Approximate values from a learned model for materials that may not exist (not simulated directly)

| formula | symmetry | system | theory | result |
|---|---|---|---|---|
| AgSrSeBr | R-3m | (10-17)-oriented surface, from the bulk band edges | ML-r²SCAN+rVV10 | ionization potential (IP) 5.21 eV |
| Ge4SSe7 | R3m | - | ML-r2SCAN | formation enthalpy -0.21 eV atom⁻¹ |